Rough figures, taken from calculations and perturbed at random

When a single Si atom replacing Hf and one F atom in place of a host O atom side by side in polar orthorhombic HfO2 (space group Pca21) is calculated with approximate HSE06 (remark: some electrons of F_O–Si_Hf(-3) may be the host's own; some electrons of F_O–Si_Hf(-5) may be the host's own; F_O–Si_Hf(-5) may not be converged; the host may rearrange around F_O–Si_Hf(-5)), the -3/-5 transition level relative to the CBM (downward) is 0.07 eV. We ran approximate HSE06 on B on the Si site in 4H-SiC (remark: at or just beyond a band edge in HSE06) and found that its ε(+1/0) measured down from the conduction band edge is 3.29 eV. When the first-neighbour pair formed by a single Si atom replacing Zr and a single N atom replacing O in monoclinic ZrO2 is calculated with approximate HSE06, the charge transition level (+2/-1) below the conduction band minimum is 3.36 eV.